# Output of a DFT surrogate for known or invented materials (not calculations)

Calculations on a-Si<sub>0.59</sub>La<sub>0.27</sub>Hf<sub>0.14</sub>O<sub>1.676</sub>N<sub>0.126</sub> with ML-r²SCAN with HSE06's shift (remark: a learned potential made the glass; this method failed a lab check) yield a predicted Tauc gap of 5.6 eV.
With ML-r²SCAN with HSE06's shift, we obtain for amorphous Sb8Te92 (remark: a learned potential made the glass; this method failed a lab check) a predicted Tauc gap of 0.4 eV.